Neural-network predictions for possibly hypothetical materials:

Calculations on amorphous Ge37Sb27Te36 with an ML model of a learned potential yield a mass density of 5.62 g/cm³.
Calculations on Ta₂O₅-Al₂O₃-TiO₂ glass (molar ratio 62.9:27.6:9.5) with an ML model of a learned potential yield a mass density of 5.73 g/cm³.
Calculations on Te₅₂S₂₂Si₁₄Sb₁₂ glass with an ML model of a learned potential yield a mass density of 4.49 g/cm³.
With an ML model of a learned potential, we obtain for Se₃₉Ge₃₃P₂₈ glass a mass density of 4.16 g/cm³.
With an ML model of a learned potential, we obtain for Ge₀.₆₉Al₀.₃₁O₁.₀₈N₀.₅₁ glass a mass density of 3.67 g/cm³.
Calculations on Si₀.₆₁Sr₀.₃₉O₁.₁₇N₀.₂₉ glass with an ML model of a learned potential yield a mass density of 3.41 g/cm³.
Calculations on amorphous Sc59Sr24Si11Ti6 oxide with an ML model of a learned potential yield a mass density of 3.85 g/cm³.
Calculations on Si₀.₉₃Al₀.₀₇O₁.₂₆N₀.₄₇ glass with an ML model of a learned potential yield a mass density of 2.52 g/cm³.
Calculations on SiO₂-Y₂O₃ glass (molar ratio 67.5:32.5) with an ML model of a learned potential yield a mass density of 3.81 g/cm³.
Calculations on Si₀.₅₉Ta₀.₂₈Al₀.₁₃O₁.₁₉N₀.₅₉ glass with an ML model of a learned potential yield a mass density of 4.27 g/cm³.
Calculations on Ge₃₆Se₂₆Sb₂₃Ga₁₅ glass with an ML model of a learned potential yield a mass density of 5.14 g/cm³.
Calculations on Te₄₆As₂₂Ge₁₉Se₁₃ glass with an ML model of a learned potential yield a mass density of 5.01 g/cm³.